Machine-learning estimates, not calculations

Crystal  Symmetry  System  Functional  Remark  Result
wurtzite BeO  P6<sub>3</sub>mc, hexagonal  hydrogen interstitial paired with a hafnium substitutional on beryllium  ML-HSE06  shallow levels aren't counted  charge-state transition level (3-/-) referenced to the VBM 9.24 eV
zinc-blende AlAs  F-43m  Mo on Al's site next to interstitial F  estimated HSE06  shallow levels aren't counted  charge-state transition level (-/0) referenced to the VBM 1.59 eV
beta-Si<sub>3</sub>N<sub>4</sub>  -  titanium substitutional on silicon paired with a sodium substitutional on silicon  estimated HSE06  shallow levels aren't counted  charge-state transition level (4-/3-) referenced to the VBM 5.4 eV
monoclinic HfO<sub>2</sub>  P2<sub>1</sub>/c, monoclinic  manganese interstitial paired with a fluorine interstitial  ML-predicted HSE06  shallow levels aren't counted  charge-state transition level (0/+) referenced to the VBM 2.99 eV
rutile GeO2  P42/mnm  F on O's site next to Mg on Ge's site  ML-estimated HSE06  shallow levels aren't counted  charge-state transition level (-/0) referenced to the VBM 0.87 eV
anatase TiO<sub>2</sub>  -  titanium monovacancy paired with a germanium substitutional on titanium  ML-predicted HSE06  shallow levels aren't counted  charge-state transition level (4-/0) referenced to the VBM 1.88 eV
sphalerite (ZnS)  -  nitrogen substitutional on sulfur paired with a fluorine substitutional on sulfur  ML-predicted HSE06  shallow levels aren't counted  charge-state transition level (2-/0) referenced to the VBM 3.14 eV
beta-Ga2O3  C2/m  Ge on Ga's site next to Nb on Ga's site  ML-estimated HSE06  shallow levels aren't counted  charge-state transition level (+/2+) referenced to the VBM 3.26 eV
monoclinic ZrO<sub>2</sub>  P2<sub>1</sub>/c, monoclinic  strontium substitutional on zirconium paired with a barium substitutional on zirconium  ML-predicted HSE06  shallow levels aren't counted  charge-state transition level (4-/2-) referenced to the VBM 2.21 eV
CaF2  Fm-3m  Nb on Ca's site next to Ni on Ca's site  estimated HSE06  shallow levels aren't counted  charge-state transition level (0/+) referenced to the VBM 5.81 eV
zinc-blende Si<sub>0.5</sub>Ge<sub>0.5</sub>  F-43m, cubic  silicon self-interstitial paired with a cobalt interstitial, atomically ordered alloy  ML-estimated HSE06  shallow levels aren't counted  charge-state transition level (0/+) referenced to the VBM 0.87 eV
zinc-blende GaP  F-43m  Cu on Ga's site next to interstitial Ni  estimated HSE06  shallow levels aren't counted  charge-state transition level (-/0) referenced to the VBM 0.96 eV
zinc-blende InP  F-43m  F on P's site next to P on In's site  ML-HSE06  shallow levels aren't counted  charge-state transition level (0/+) referenced to the VBM 1.02 eV
InGaZnO4  P2/m  La on In's site next to interstitial O, an ordered alloy  ML-estimated HSE06  shallow levels aren't counted  charge-state transition level (0/+) referenced to the VBM 0.8 eV
diamond cubic Si  Fd-3m  interstitial Ni next to interstitial vanadium (V, which isn't a vacancy)  ML-predicted HSE06  shallow levels aren't counted  charge-state transition level (0/+) referenced to the VBM 0.89 eV
rhombohedral LaAlO<sub>3</sub>  -  lithium substitutional on aluminum paired with a beryllium substitutional on lanthanum  ML-HSE06  shallow levels aren't counted  charge-state transition level (2-/-) referenced to the VBM 1.32 eV